Ta2Co on AlSb(001)
functional: ML-DFT (r2SCAN)
interfacial energy: 0.9 J/m2

Ba4Sb2O9 (102) [P21/c, #14]
functional: ML-DFT (r2SCAN)
VBM depth below vacuum: 4.1 eV